The room-temperature ML-estimated lattice thermal conductivity of Ba5In2Sb6 is 0.73 W m⁻¹ K⁻¹.

Recall that the ML-estimated lattice part of the thermal conductivity of Cr3GeSbTe7 is 0.84 W/(m K).